1. Ga2AuAgPr2 in P-6m2: ML-r2SCAN+rVV10 universal elastic anisotropy (AU) 0.39
2. ZnSeO4 in I-4: ML-r2SCAN+U universal elastic anisotropy (AU) 3.2
3. Ca2FeH6 in Fm-3m: ML-DFT (r2SCAN) universal elastic anisotropy (AU) 0.088
4. Mo3V4Mg3Hf2O26 in P-1: ML-DFT (r2SCAN) universal elastic anisotropy (AU) 0.61
5. Ga2SrNaF9 in P43212: ML-DFT (r2SCAN) universal elastic anisotropy (AU) 0.70
6. Y3NbAl4Au24 in I-4: ML-DFT (r2SCAN) universal elastic anisotropy (AU) 0.56
7. ZnAg3Sc4 in P4/mmm: ML-DFT (r2SCAN) universal elastic anisotropy (AU) 1.17
8. Zr2Sn3Sb4AsIr6 in Amm2: ML-DFT (r2SCAN) universal elastic anisotropy (AU) 0.196